Compound  Theory  Remark  Elastic modulus [GPa]
amorphous Sb21Ge10Ni54Te15  ML-r2SCAN+rVV10  a learned potential made the glass  58
Zr56B31Zn13 glass  ML-r²SCAN  a learned potential made the glass; the modulus is about 15% above a fully relaxed glass's  116
amorphous Si0.97Sr0.03O0.826N0.763  ML-r2SCAN+rVV10  a learned potential made the glass  151
amorphous La48Nb32Ta20 oxide  ML-r2SCAN+rVV10  a learned potential made the glass  79
amorphous Ge50In12Te38  ML-r2SCAN+rVV10  a learned potential made the glass  40.0
amorphous 53SiO2–47TiO2 (mol%)  ML-r2SCAN+rVV10  a learned potential made the glass  71
amorphous As8Ge12Te58Se22  ML-r2SCAN+rVV10  a learned potential made the glass  17.7
amorphous 65.4Ta2O5–26.9In2O3–7.7ZrO2 (mol%)  ML-r2SCAN+rVV10  a learned potential made the glass  98
amorphous Ta56Si25Mo19 oxynitride with 6% N  ML-r2SCAN+rVV10  a learned potential made the glass  81
Co55B35Lu10 glass  ML-r²SCAN  a learned potential made the glass; the modulus is about 15% above a fully relaxed glass's  184
amorphous Si0.82Al0.18O1.342N0.379  ML-r2SCAN+rVV10  a learned potential made the glass  111
amorphous Y62Zr38 oxide  ML-r2SCAN+rVV10  a learned potential made the glass  124
amorphous Si0.69Ga0.31O0.685N0.773  ML-r2SCAN+rVV10  a learned potential made the glass  152
Fe73P14Nb11Co2 glass  ML-r²SCAN  a learned potential made the glass; the modulus is about 15% above a fully relaxed glass's  147
amorphous Fe27Co52B21  ML-r²SCAN  a learned potential made the glass; the modulus is about 15% above a fully relaxed glass's  181
amorphous C55Ni34N11 (ρ = 2.681 g/cm³)  ML-r2SCAN+rVV10  a learned potential made the glass  272
Fe70B15P15 glass  ML-r²SCAN  a learned potential made the glass; the modulus is about 15% above a fully relaxed glass's  165
amorphous 54.3In2O3–26.7Ga2O3–9.5Al2O3–9.5SiO2 (mol%)  ML-r2SCAN+rVV10  a learned potential made the glass  109
Mn80B15C5 glass  ML-r²SCAN  a learned potential made the glass; the modulus is about 15% above a fully relaxed glass's  127
amorphous Te64La31Ge5 oxide  ML-r2SCAN+rVV10  a learned potential made the glass  46.1
amorphous Si0.5Mg0.5O1.245N0.17  ML-r2SCAN+rVV10  a learned potential made the glass  112
amorphous La66B21Na13 oxide  ML-r2SCAN+rVV10  a learned potential made the glass  71
amorphous Si0.77Al0.23O1.442N0.295  ML-r2SCAN+rVV10  a learned potential made the glass  104
amorphous Si68B32 (ρ = 2.219 g/cm³)  ML-r2SCAN+rVV10  a learned potential made the glass  126
amorphous 36.1Y2O3–58.5SiO2–5.4HfO2 (mol%)  ML-r2SCAN+rVV10  a learned potential made the glass  99
amorphous 59.1HfO2–27.3SiO2–10.8B2O3–2.8Ta2O5 (mol%)  ML-r2SCAN+rVV10  a learned potential made the glass  97
amorphous 66.7In2O3–13.5Ga2O3–19.8SiO2 (mol%)  ML-r2SCAN+rVV10  a learned potential made the glass  104
amorphous 68.4TiO2–31.6Sc2O3 (mol%)  ML-r2SCAN+rVV10  a learned potential made the glass  131
amorphous La0.56Ga0.25Hf0.19O1.478N0.078  ML-r2SCAN+rVV10  a learned potential made the glass  91
amorphous Ge49Sb14Te21Se16  ML-r2SCAN+rVV10  a learned potential made the glass  35.8
amorphous 45.2Al2O3–41.3TiO2–13.5Y2O3 (mol%)  ML-r2SCAN+rVV10  a learned potential made the glass  136
amorphous 44.4In2O3–41.3SnO2–14.3Ga2O3 (mol%)  ML-r2SCAN+rVV10  a learned potential made the glass  115